Compound & Functional & Remark & Formation energy [eV/atom] \\
\hline
glassy Ta0.76Ti0.19Pb0.05O2.33 & ML-r²SCAN+rVV10 & a learned potential made the glass & -3.03 \\
glassy Ge32Se27Te41 & ML-r²SCAN+rVV10 & a learned potential made the glass & -0.04 \\
glassy Si68Sn18Te14 & ML-r²SCAN+rVV10 & a learned potential made the glass & 0.12 \\
amorphous Sb11Sn89 & ML-r²SCAN+rVV10 & a learned potential made the glass & 0.12 \\